Surrogate-model predictions

When Rb₂O(110) [Fm3̄m] covered by Ti₂Se(100) [Pnnm] is calculated with ML-predicted r2SCAN+rVV10 (remark: this method failed a lab check: work of separation), the work of separation is 1.2 J m⁻².
We ran ML-predicted r2SCAN+rVV10 on Fe₂O₃(0001) [R3̄c] covered by V₃Ge(111) [Pm3̄n] (remark: this method failed a lab check: work of separation) and found that its work of separation is 3.5 J m⁻².
We ran ML-predicted r2SCAN+rVV10 on Y(0001) on a MgB-terminated MgB₂(101̄4) substrate (remark: this method has passed no lab check, and failed one on pairs that react) and found that its work of separation is 2.9 J m⁻².
When Dy₂O₂Te(101) [I4/mmm] covered by RbPrSe₂(0001) [R3̄m] is calculated with ML-predicted r2SCAN+rVV10, the work of separation is 0.4 J m⁻².
We ran ML-predicted r2SCAN+rVV10 on Nb₃Sn(100) [Pm3̄n] covered by Nd(0001) [P6₃/mmc] and found that its work of separation is 2.8 J m⁻².
We ran ML-predicted r2SCAN+rVV10 on PbS(111) [Fm3̄m] covered by Bi₂Te₂S(0001) [R3̄m] and found that its work of separation is 0.3 J m⁻².
We ran ML-predicted r2SCAN+rVV10 on BaMg₂P₂(0001) [P3̄m1] covered by Al(100) [Fm3̄m] (remark: this method failed a lab check: work of separation) and found that its work of separation is 0.9 J m⁻².
When FeP₂(101) [Pnnm] covered by Ga₂AsP(001) [P4̄m2] [zincblende (100)] is calculated with ML-predicted r2SCAN+rVV10, the work of separation is 2 J m⁻².
When Ta₂C(0001) [P3̄m1] covered by TbMg(111) [Pm3̄m] is calculated with ML-predicted r2SCAN+rVV10, the work of separation is 2.8 J m⁻².
We ran ML-predicted r2SCAN+rVV10 on Fd-3m YNi2(111) on R-3m GeSb2Te4(0001) (remark: this method failed a lab check: work of separation) and found that its work of separation is 2 J m⁻².
When Th₃P₄(110) [I4̄3d] covered by PdTe(0001) [P6₃/mmc] is calculated with ML-predicted r2SCAN+rVV10 (remark: this method failed a lab check: work of separation), the work of separation is 2.1 J m⁻².
When P63/mmc Ti2AlN(0001) on Pnma HfSi(001) is calculated with ML-predicted r2SCAN+rVV10, the work of separation is 3.7 J m⁻².